{"formula": "Rb2GeTeO6", "sg": "R3, rhombohedral", "case": "(2-1-13) facet", "xc": "an ML model of the study of adsorption in HSE06 (starting from r2SCAN's structures)", "ΔE_ads(CO) at the HSE06 level [eV]": -0.7}
{"formula": "Mn-Pd-Cu compound MnPd6Cu2", "sg": "C2/m, monoclinic", "case": "(11-2) facet", "xc": "ML-r2SCAN", "r2SCAN-calculated adsorption energy E_ads for OOH [eV]": 3.4}
{"formula": "W-Os-Ir compound WOsIr2", "sg": "P2/m, monoclinic", "case": "(001) facet", "xc": "an ML model of the study of adsorption in HSE06+D4 (starting from r2SCAN's structures)", "adsorption energy ΔE_N calculated with HSE06+D4 [eV]": -1.0}
{"formula": "VAs3Pd4O4", "sg": "Imm2, orthorhombic", "case": "(011) facet", "xc": "ML-RPBE", "H adsorption energy (RPBE) [eV]": -0.3}
{"formula": "ScHf2ZrC2N2", "sg": "R3m", "case": "(0001) surface", "xc": "ML-RPBE", "H adsorption energy (RPBE) [eV]": -1.0}
{"formula": "YCoC2 (yttrium cobalt carbide)", "sg": "Cc, monoclinic", "case": "(010) facet", "xc": "an ML model of the study of adsorption in HSE06 (starting from r2SCAN's structures)", "H adsorption energy (HSE06) [eV]": -1.0}
{"formula": "NbV6W2", "sg": "P-1", "case": "(001) surface", "xc": "ML-RPBE", "CO adsorption energy using the revised PBE functional of Hammer, Hansen and Nørskov [eV]": -2.8}
{"formula": "Mo2MnC (molybdenum manganese carbide)", "sg": "P6_3/mmc, hexagonal", "case": "(10-10) facet", "xc": "ML-r2SCAN", "meta-GGA (r2SCAN) adsorption energy for *H [eV]": -0.8}
{"formula": "ordered Ba0.5Ca0.5Sb2", "sg": "Pm, monoclinic", "case": "(111) facet", "xc": "an ML model of the study of adsorption in HSE06 (starting from r2SCAN's structures)", "ΔE_ads(CO) at the HSE06 level [eV]": -0.3}
{"formula": "U3TaN4", "sg": "C2/m", "case": "(31-1) surface", "xc": "ML-RPBE", "N adsorption energy (RPBE) [eV]": -1.3}
{"formula": "AgMn2InTe4 (silver manganese indium telluride)", "sg": "Cm, monoclinic", "case": "(010) facet", "xc": "an ML model of the study of adsorption in HSE06 (starting from r2SCAN's structures)", "ΔE_ads(CO) at the HSE06 level [eV]": -0.3}
{"formula": "Co-Cu-In compound CoCuIn6", "sg": "Pmn2_1, orthorhombic", "case": "(100) facet", "xc": "an ML model of the study of adsorption in HSE06 (starting from r2SCAN's structures)", "ΔE_ads(CO) at the HSE06 level [eV]": -1.3}
{"formula": "VS2", "sg": "C2/m", "case": "(20-1) surface", "xc": "ML-RPBE", "OH adsorption energy using the revised PBE functional of Hammer, Hansen and Nørskov [eV]": 1.0}
{"formula": "Er-Co-Ga compound Er4CoGa", "sg": "P4/mcc, tetragonal", "case": "(211) facet", "xc": "an ML model of the study of adsorption in HSE06 (starting from r2SCAN's structures)", "ΔE_ads(CO) at the HSE06 level [eV]": -2.8}
{"formula": "MgWN2 (magnesium tungsten nitride)", "sg": "P2_1/m, monoclinic", "case": "(001) facet", "xc": "ML-RPBE", "H adsorption energy (RPBE) [eV]": -0.4}
{"formula": "Sc2AlGa2SiAu2", "sg": "Pmmm, orthorhombic", "case": "(001) facet", "xc": "ML-r2SCAN", "r2SCAN-calculated adsorption energy E_ads for CO [eV]": -1.1}